Task: estimate the ML-r2SCAN shifted to the HSE06 gap result for Ag3SeF (C2/m).
Answer: birefringence value (Δn) at λ = 589 nm 0.58